Machine-learning estimates, not calculations

crystal  symmetry  system  theory  result
wurtzite GaN  -  Cd_Ga-P_Ga complex  ML-HSE06  binding energy (positive if they attract) (Cd_Ga(-1) + P_Ga(+2) → Cd_Ga–P_Ga(+1)) 1.18 eV
β-Si3N4  -  sulfur at a nitrogen site beside sodium on the silicon site  ML-HSE06  neutral complex dissociation energy 5.8 eV
3C-SiC  -  vacant C site as a nearest neighbour of the Se-on-C substitution  estimated HSE06  binding energy of the 0 complex 1.54 eV
wurtzite AlN  -  substitutional manganese on the aluminum sublattice paired with a Sc_Al substitution  ML-predicted HSE06  pair binding energy (Mn_Al(+2) + Sc_Al(0) → Mn_Al–Sc_Al(+2)) 0.04 eV
α-Al2O3  R-3c  Fe on Al's site next to interstitial Na  ML-predicted HSE06  binding energy (positive if they attract) (between neutral defects) 4.57 eV
monoclinic ZrO2  -  first-neighbour pair formed by the Sc_Zr substitutional defect and substitutional K on the Zr site  ML-predicted HSE06  pair binding energy at total charge -4 -0.35 eV
β-Ga2O3  -  titanium substituting for gallium beside titanium at a gallium site  ML-estimated HSE06  binding energy associated with Ti_Ga(+1) + Ti_Ga(+1) → Ti_Ga–Ti_Ga(+2) -0.31 eV
zinc-blende GaP  -  one H atom in an interstitial position with Cl at a site normally held by P as its nearest neighbour  estimated HSE06  binding energy of the 0 complex 1.22 eV
zinc-blende AlAs  -  complex of Li on the Al site and Nb replacing an Al atom  ML-predicted HSE06  neutral binding energy 2.05 eV
zinc-blende ZnSe  F-43m  empty Se lattice site paired with the K_i defect at nearest-neighbour distance  estimated HSE06  binding energy associated with v_Se(-2) + K_i(+1) → v_Se–K_i(-1) 1.37 eV
orthorhombic Si2N2O  -  germanium atom occupying a silicon site next to substitutional phosphorus on the oxygen sublattice  estimated HSE06  binding energy (positive if they attract) (Ge_Si(0) + P_O(+2) + h⁺ → Ge_Si–P_O(+3)) 1.04 eV
ferroelectric orthorhombic HfO2  -  single Br atom replacing O immediately neighbouring a single Co interstitial  ML-estimated HSE06  neutral binding energy 0.97 eV